| Formula | Space group | System | Theory | Depth ΔE of the deepest defect level from the closer of Ec and Ev [eV] |
|---|---|---|---|---|
| Gd2BaO4 | P-6 | interstitial Zn | ML-r2SCAN, against HSE06's band edges | 1.1 |
| BaLiSbS3 | Pbam | interstitial H | ML-r2SCAN+rVV10, against HSE06's band edges | 1.1 |
| S3WO6 | C2/c | interstitial N | ML-r2SCAN+rVV10, against HSE06's band edges | 1.0 |
| ZnCdSi2As4 | I-4 | interstitial H | ML-r2SCAN, against HSE06's band edges | 0.7 |
| Be2Ag3B3Te8 | P-4 | interstitial Zn | ML-r2SCAN+rVV10, against HSE06's band edges | 0.8 |
| β-AlF3 | - | interstitial H | ML-r2SCAN, against HSE06's band edges | 3.2 |
| NiVO3 | R-3 | Si on V's site | ML-r2SCAN, against HSE06's band edges | 0.8 |
| Li2TaSbO6 | R3 | W on Ta's site | ML-r2SCAN, against HSE06's band edges | 1.3 |
| MgGeO3 | Cmcm | Nb replacing Ge | ML-r2SCAN, against HSE06's band edges | 1.2 |
| TaO5P | Pnma | Y replacing Ta | ML-r2SCAN, against HSE06's band edges | 1.7 |
| Be2MgTe3 | Cmc21 | P replacing Be | ML-r2SCAN, against HSE06's band edges | 1.2 |
| In2ScN3 | Cmc21 | N vacancy | ML-r2SCAN, against HSE06's band edges | 0.43 |
| GaIn3O6 | Ia-3 | interstitial Br | ML-r2SCAN, against HSE06's band edges | 1.1 |
| Ga4C2SeS | I-4 | Ta replacing Ga | ML-r2SCAN, against HSE06's band edges | 0.9 |
| Ge3Si13 | P1 | Cd on Ge's site | ML-r2SCAN, against HSE06's band edges | 0.34 |
| SnS2 | P-3m1 | Cu replacing Sn | ML-r2SCAN+rVV10, against HSE06's band edges | 1.1 |
| TaZn2N3 | Cmc21 | interstitial F | ML-r2SCAN, against HSE06's band edges | 1.1 |
| Mn2TlIn7Si2P10 | C2 | interstitial H | ML-r2SCAN+rVV10, against HSE06's band edges | 0.32 |
| TiS3 | P21/m | interstitial H | ML-r2SCAN+rVV10, against HSE06's band edges | 0.32 |
| Al7GaO12 | R-3 | interstitial Ni | ML-r2SCAN, against HSE06's band edges | 3.3 |
| W2BiSe2S2BrCl2 | P1 | P replacing S | ML-r2SCAN+rVV10, against HSE06's band edges | 0.29 |
| Zn3CsI7 | P3m1 | Te replacing I | ML-r2SCAN+rVV10, against HSE06's band edges | 1.0 |
| InZn2CuS4 | I-42m | Mo replacing In | ML-r2SCAN, against HSE06's band edges | 0.8 |
| Ca2HfO4 | Pbam | Sb on Hf's site | ML-r2SCAN, against HSE06's band edges | 1.7 |
| Cu2BaGeS4 | P3121 | P replacing S | ML-r2SCAN, against HSE06's band edges | 0.9 |
| SnGa4O8 | C2/m | interstitial F | ML-r2SCAN, against HSE06's band edges | 1.6 |
| In4C2SeS | I-4 | Ni on In's site | ML-r2SCAN, against HSE06's band edges | 0.41 |
| MoO3 | Ama2 | Cr replacing Mo | ML-r2SCAN+rVV10, against HSE06's band edges | 1.2 |
| BaGeO3 | P212121 | Pd on Ge's site | ML-r2SCAN, against HSE06's band edges | 2.3 |
| CuSCN | P63mc | Sb on S's site | ML-r2SCAN, against HSE06's band edges | 1.2 |
| MoWO6 | Amm2 | As replacing Mo | ML-r2SCAN, against HSE06's band edges | 1.3 |
| GeS2 | I-42d | interstitial C | ML-r2SCAN+rVV10, against HSE06's band edges | 1.6 |